BaTb2O4 in Pnma | ML-r2SCAN | ε_inf: 4.06
glassy silicon yttrium zinc oxide (Si0.53Y0.35Zn0.12O1.705) | ML-r²SCAN with HSE06's shift (remark: a learned potential made the glass; this method failed a lab check) | estimated Tauc optical gap: 5.86 eV
In3SnO6 in Ibca, (111) surface | ML-r2SCAN | specific surface energy: 0.58 J/m²
Y5Co2Au in I4/mcm | ML-r2SCAN | formation energy: -0.28 eV/atom
tetragonal zirconium molybdenum oxide ZrMoO in P4/nmm | ML-r²SCAN, quasi-harmonic to first order | αV/3 at 300 K (r2SCAN): 6.6 ppm/°C
Li7Ag2As3 in Cc, interstitial Cl | an ML model of the study of a defect (r²SCAN+rVV10, against HSE06's band edges) (remark: further charges may be stable) | defect formation energy (DFE) with EF at the center of the band gap, under defect-favoring growth conditions: 2.58 eV
YGa0.75Sc0.25O3/LaAl0.75Ga0.25O3 on YGa0.75Sc0.25O3(001) | an ML model of a dielectric-dependent hybrid + SOC (remark: this method failed a lab check) | conduction band offset ΔEc (positive if lower in YGa0.75Sc0.25O3): -0.69 eV
rhombohedral RbDyO2(10-14)/rhombohedral RbHoSe2(10-14) stack | ML-r²SCAN+rVV10 with HSE06 band edges (remark: 4f levels left out) | valence band offset ΔEv (positive if lower in RbHoSe2): -1.52 eV